Properties predicted by machine learning for real and hypothetical materials (not calculations)

Formula; Symmetry; System; Theory; Remark; Result
Mo12Sn2Ti2V12Zr; P-1; -; ML-r²SCAN; -; Drude plasma frequency 2.74 eV
InxAl1−xP (x = 0.5625)/Si interface on a (001) GaAs substrate; -; -; ML-HSE06 + SOC; this method failed a lab check; Ev(In0.5625Al0.4375P) - Ev(Si) -0.52 eV
Pm-3m Ti3InN(100) on F-43m AlAs(110); -; -; ML-r2SCAN+rVV10 with HSE06 band edges; this method failed a lab check; n-SBH 0.81 eV
Sb3Ti/amorphous ZrO2; -; -; ML-r²SCAN; a learned potential made the glass; W_sep (unrelaxed) 0.87 J/m²
CuTbTe2; P3m1; -; ML-GW (G0W0 from HSE06); 4f levels left out; estimated band gap Eg 1.36 eV
Ti7Cr14Fe2H8N16O; Cm; -; ML-r²SCAN; -; estimated band gap Eg 0.00 eV
Bi5Ce3Sc; P63/mcm; neutral vacant cerium site, in the cerium-rich limit; ML-r2SCAN+rVV10; -; formation energy E_f 3.64 eV
MgSi(PO4)2; C2/m; -; ML-r²SCAN; -; B0 114 GPa